Neural-network predictions for possibly hypothetical materials:

formula & symmetry & theory & formation energy [eV/atom] \\
\hline
orthorhombic Ca-Nb-Cu compound Ca$_5$NbCu$_6$ & Immm, orthorhombic & ML-r2SCAN & 0.03 \\
trigonal TlBiSe$_2$ (thallium bismuth diselenide) & P$\bar{3}$m1, trigonal & ML-r2SCAN+rVV10 & -0.48 \\